Ba2CaCrO6 (Fm-3m)
functional: ML-r²SCAN
highest phonon frequency: 762 cm-1

CaSc2O6 (P42/mnm), at 300 K
functional: ML-r²SCAN
lattice thermal diffusivity: 2.29 mm²/s

Ti4GaSb (P4/mcc)
functional: ML-r²SCAN
rms Fermi velocity: 2.67 ×10⁵ m/s

hexagonal InGaO3(10-12)/β-BeO2H2(011) heterostructure
functional: ML-r2SCAN+rVV10 with HSE06 band edges
conduction offset (film less substrate): -3.96 eV

Fr3Cs9TiAl9F43 (P1)
functional: ML-r²SCAN
hole density of states mass: 22.6 m_e

NbTeBr3 (P2/c)
functional: ML-r2SCAN + spin-orbit coupling
valence spin splitting: 0.00 meV

LiGeSbO5 (C2/c), C replacing O
functional: ML-HSE
remark: further charges may be stable
transition level below conduction band (0/-1): 1.09 eV

AgTbW2O8 (P2/c)
functional: ML-r²SCAN
Poisson ratio: 0.352

CaMgMnSbO6 (I-4)
functional: ML-r2SCAN+U and HSE06
ionic permittivity: 10.9

HfZr3Mo8 (R3m)
functional: ML-r²SCAN
permittivity at 633 nm (ε2): 41.2

Ti12Al16CoNi3 (P4/mmm)
functional: ML-r²SCAN
Poisson ratio: 0.236

RaSrZn2F8 (I-4), evaluated at temperature T = 300 K
functional: ML-r²SCAN
lattice thermal diffusivity: 0.48 mm²/s

MgInRh14 (P4/mmm)
functional: ML-r2SCAN+rVV10
Young's modulus: 314 GPa

Ba3HfAl9Cu4Ru5 (P4/mmm)
functional: ML-r²SCAN
mean interband ε2 from 800 to 2500 nm: 28.4

BPdO2 (C2/m)
functional: ML-r²SCAN
distance to the next conduction band: 1.55 eV

InWN3 (C2/c), Co replacing In, defect formation energy minimized over growth conditions
functional: ML-r2SCAN with HSE06 band edges
remark: further charges may be stable
formation energy with Fermi level at valence band top (charge +2): 1.08 eV